# Predictions of a model fitted to DFT for real and hypothetical materials (not calculations)

ML-r²SCAN+rVV10 gives GaZrBr7 (Pc, #7) an effective mass of a hole (m*_h) of 7.6 m₀.